Estimates, from a fitted model

Columns: ML-estimated fundamental band gap [eV]; ML-estimated formation enthalpy [eV per atom]; ML-estimated Debye temperature Θ_D [K]; ML-estimated static relative permittivity; ML-estimated bulk modulus [GPa]
AgGa0.1In0.9Te2: 1.02 -0.30 159 11.1 35.7
CsScP4O12 (space group P21/c, #14): 6.73 -2.75 432 6.3 39.1
Ag2.01Zn1.03Ge0.98Se3.2S0.8: 1.79 -0.41 205 10.1 52
CsAlTe2 (space group I-42d): 2.94 -0.99 119 7.8 15.0
Ba4Sb3O8Cl: 3.20 -2.40 234 11.6 41.8
Li2MgSi: 0.96 -0.32 566 20.2 41.9
ZnBi2Cl2O11: 4.08 -0.61 266 16.7 45.6
Ba0.86Ge0.14Se0.9S0.1: 2.39 -2.02 202 13.3 40.1
Zn2SbFeO6: 2.37 -1.72 525 18.0 192
Cs2Te3Ge: 1.36 -0.80 109 7.8 11.6
Sr2.71Ce0.29Sn1.98Bi1.02Se8: 1.12 -1.18 198 28.2 40.5
Sr2CdSe3: 2.58 -1.74 219 12.2 46.1
AgSn0.66Bi0.34Se2: 0.58 -0.31 171 43.2 54
Ce2Rb2Te3S: 2.05 -1.77 165 10.4 28.8
MgFe2Se4: 0.51 -0.65 228 14.5 42.6
LaO0.52F0.48BiSe2: 0.73 -1.90 199 71 61